# A fitted model's guesses for real and hypothetical materials (not calculations)

SnNb2O6 (P-1); ML-r2SCAN+rVV10; first-order pressure coefficient of the electronic gap -71 meV/GPa
Y2Al4NiRuO12 (R3); ML-DFT-r2SCAN; first-order pressure coefficient of the electronic gap -3 meV/GPa
AgNbSnO6 (P42nm); ML-r2SCAN+U; first-order pressure coefficient of the electronic gap 21 meV/GPa
CuMg2F12 (C2/c); ML-DFT-r2SCAN; first-order pressure coefficient of the electronic gap -9 meV/GPa
CsCuScF6 (Imma); ML-DFT-r2SCAN; first-order pressure coefficient of the electronic gap -19 meV/GPa
HfAl2Sn3SeS4 (I-42d); ML-r2SCAN+rVV10; first-order pressure coefficient of the electronic gap -55 meV/GPa
Bi2ZnMnO6 (R3); ML-r2SCAN+U; first-order pressure coefficient of the electronic gap 19 meV/GPa
CaGa2Si2P2Se3 (R-3m); ML-r2SCAN+rVV10; first-order pressure coefficient of the electronic gap -109 meV/GPa
B7AlSb8 (F-43m); ML-r2SCAN+rVV10; first-order pressure coefficient of the electronic gap -6 meV/GPa
Sb2SiS5 (P21/c); ML-r2SCAN+rVV10; first-order pressure coefficient of the electronic gap -171 meV/GPa
C9H16Cl2PO8Pr (P-1); ML-r2SCAN+rVV10 (remark: 4f levels left out); first-order pressure coefficient of the electronic gap -36 meV/GPa
Ba4SnP4 (P42/nmc); ML-DFT-r2SCAN; first-order pressure coefficient of the electronic gap -26 meV/GPa
Na2MgCrO4 (Pc); ML-r2SCAN+U; first-order pressure coefficient of the electronic gap 7 meV/GPa
Tl4Mg3Cl10 (I4/mmm); ML-r2SCAN+rVV10; first-order pressure coefficient of the electronic gap -33 meV/GPa
Ra2Sr3CaTe6 (C2/m); ML-r2SCAN+rVV10; first-order pressure coefficient of the electronic gap -68 meV/GPa
AuVO4 (Pnnm); ML-DFT-r2SCAN; first-order pressure coefficient of the electronic gap 2 meV/GPa
Cs8Ni3O8 (C2/m); ML-r2SCAN+U; first-order pressure coefficient of the electronic gap -14 meV/GPa
SrMgLaSbO6 (Pc); ML-DFT-r2SCAN; first-order pressure coefficient of the electronic gap 57 meV/GPa
Se22H26Cd2P8O18 (P-1); ML-r2SCAN+rVV10; first-order pressure coefficient of the electronic gap -46 meV/GPa
Ba3Zr3Ti5Pb3N2O19 (P4mm); ML-DFT-r2SCAN; first-order pressure coefficient of the electronic gap -12 meV/GPa
MoB4O6Cl2 (P21/c); ML-DFT-r2SCAN; first-order pressure coefficient of the electronic gap -13 meV/GPa
CaGeV2O8 (C2/m); ML-DFT-r2SCAN; first-order pressure coefficient of the electronic gap 18 meV/GPa
Cu3Sc2AlO6 (P-3m1); ML-r2SCAN+U; first-order pressure coefficient of the electronic gap 7 meV/GPa
Ba2CdTeO6 (R-3); ML-DFT-r2SCAN; first-order pressure coefficient of the electronic gap 60 meV/GPa
KDyTe2 (R-3m); ML-DFT-r2SCAN (remark: 4f levels left out); first-order pressure coefficient of the electronic gap -79 meV/GPa
C6H6Ag2O6 (C2/m); ML-r2SCAN+rVV10; first-order pressure coefficient of the electronic gap -51 meV/GPa
Na4CuAuAs2 (C2/m); ML-DFT-r2SCAN; first-order pressure coefficient of the electronic gap -29 meV/GPa
YSc3O6 (Ibam); ML-DFT-r2SCAN; first-order pressure coefficient of the electronic gap 5 meV/GPa
BaTlGa2Ni2F15 (P21); ML-DFT-r2SCAN; first-order pressure coefficient of the electronic gap 8 meV/GPa
C18H12N6O4Ca (C2); ML-r2SCAN+rVV10; first-order pressure coefficient of the electronic gap -102 meV/GPa
NaGaSe2 (I-42d); ML-DFT-r2SCAN; first-order pressure coefficient of the electronic gap 75 meV/GPa